Estimates, from a fitted model

# ML-estimated static dielectric constant; ML-estimated high-frequency dielectric constant; ML-estimated fundamental band gap [electron volts]
Mg0.3Zn0.7SiN2 (Pna21) | 9.6, 4.31, 4.7
SrZrMn3O9 (P-6c2) | 17.4, 5.1, 1.8
ZnTi2SrO6 | 132, 5.1, 3.2
Cd2GdVO6 | 13.6, 4.29, 3.1
BaSrMo1.96Zr0.04O8 | 9.7, 3.56, 4.4
PtZr3O8 (Pbcn) | 20.8, 5.3, 2.7
Cs0.2Rb0.8Cl | 5.3, 2.28, 8.1
Pr2Ti2S7 | 31.8, 10.4, 0.79